formula	symmetry	functional	bulk modulus B_0 [GPa]
HgSc2B3	P-3m1, no. 164	ML-DFT-r2SCAN	132
InTi3Ba2Ge4	P-4m2, no. 115	ML-DFT-r2SCAN	64
NbBiRb2Te4	Fddd, no. 70	ML-r2SCAN+rVV10	16.6
C10H10O2	P-1, no. 2	ML-r2SCAN+rVV10	13.7
NdCdNi10H2W2	P23, no. 195	ML-DFT-r2SCAN	191
ZrTaN3	C222, no. 21	ML-DFT-r2SCAN	239
In2GeSe5	P21/c, no. 14	ML-r2SCAN+rVV10	23.2
Ca2GaPF4	Pm	ML-DFT-r2SCAN	65
Sc4C	C2/c, no. 15	ML-DFT-r2SCAN	69
Sn6CdCa2As6	R3m, no. 160	ML-DFT-r2SCAN	43.6
TaBi2LaO7	P1, no. 1	ML-DFT-r2SCAN	84
Pd4In7MnSc3	P4/mmm, no. 123	ML-DFT-r2SCAN	95
Pt2RhCa8	Cm, no. 8	ML-DFT-r2SCAN	32.3
elpasolite TmLiCs2Cl6	-	ML-DFT-r2SCAN	23.6
WZn4Ti3Ta4	P-6c2, no. 188	ML-DFT-r2SCAN	161
Tc2TeSe3	Pm, no. 6	ML-r2SCAN+rVV10	44.5
IrSnSbO6	P-31c	ML-r2SCAN+U	202
Ir2O2F3	C2/c	ML-DFT-r2SCAN	151
W2AlLa	R-3m, no. 166	ML-DFT-r2SCAN	115
Nb5ScSe8	Pm, no. 6	ML-DFT-r2SCAN	80
InNbRh2	P4/mmm, no. 123	ML-DFT-r2SCAN	200
AgSmP	P-62m, no. 189	ML-DFT-r2SCAN	93
Mo4W3Nb2	I4/mmm, no. 139	ML-DFT-r2SCAN	266
V2Nb2MgO8	C2, no. 5	ML-r2SCAN+U	127